Estimates, from a fitted model

What's the ML-estimated C_44 of dititanium carbide? It's 113 gigapascals. What's the ML-estimated index of refraction of GaYSr3O6? It's 1.9. What's the ML-estimated total thermal conductivity of Zr0.81Se1.8Te0.2? It's 5.4 W/(m K). What's the ML-estimated lattice constant c of I-4 Al2NiSe4? It's 10.92 Å. What's the ML-estimated incompressibility of PCoH2O5? It's 62 GPa. What's the ML-estimated lattice constant a of Ni3VZr2 (#227)? It's 6.4 ångströms. What's the ML-estimated Knoop hardness of AuSn1.9Al0.1? It's 213 HV. What's the ML-estimated incompressibility of P4DyTi2? It's 145 GPa.